Learned estimates of DFT results for known or invented materials (not calculations).

| Compound | Space group | Case | Functional | Remark | Result |
|---|---|---|---|---|---|
| CuAu6Zn8 | R-3 | - | ML-r²SCAN | - | luminous transmittance T_lum for a 10 nm thin film 28.1 % |
| strontium thioaluminate (SrAl2S4) | P4/nbm | - | ML-r2SCAN+rVV10 | - | elastic constant C11 70 GPa |
| C10H9ClI4S | P-1 | - | ML-r2SCAN+rVV10 | - | estimated minimum direct energy gap 2.18 eV |
| Ca2 Ga3 Rh1 | R-3m | - | ML-r²SCAN | - | imaginary part of the dielectric constant due to interband transitions at 2 eV 13.5 |
| Sm2Y7HoHf2O19 | R3c | O vacancy | ML-DD-RSH-CAM | further charges may be stable; 4f levels left out | donor ionization energy (+/0) 2.00 eV |
| Al1 Mo1 Si1 | C2 | - | ML-r²SCAN | - | first (lowest) plasmon energy 20.7 eV |
| Ba1 Ga1 K1 O13 Te4 | P3 | - | ML-r²SCAN | - | phonon contribution to the Helmholtz free energy (T = 1000 K) -244 meV atom⁻¹ |
| Al1 Ba1 Ge2 Zn1 | I4mm | - | ML-r²SCAN | - | elastic constant C12 44 GPa |
| Ba4Ga6O13 | Iba2 | at 300 K | ML-r²SCAN | - | phonon frequency below which 50% of the heat is carried 38.2 cm⁻¹ |
| Ag3 Ca2 Sr1 | P4/mmm | - | ML-r²SCAN | - | elastic constant C44 15.6 GPa |
| gold(I,III) chloride (AuCl2) | C2/m | - | ML-r2SCAN+rVV10 | - | modulus of elasticity 21.9 GPa |
| Ge8 Mg4 Ti3 Zr9 | P42/mnm | - | ML-r²SCAN | - | E_coh per atom 4.96 eV atom⁻¹ |
| B1 O3 S3 Sm3 | P-1 | - | ML-r2SCAN+rVV10 and r2SCAN | - | Fröhlich α (holes) 2.06 |
| Al3Rh9Sn3Si2 | P-62m | - | ML-r²SCAN | - | estimated band gap including spin-orbit coupling 0.00 eV |
| Bi5 Sr1 Zn2 | Immm | - | ML-r²SCAN | - | elastic constant C66 11.3 GPa |
| Lu1 Mg1 Rb1 Se3 | Cmcm | - | ML-r²SCAN | - | E_coh per atom 4.14 eV atom⁻¹ |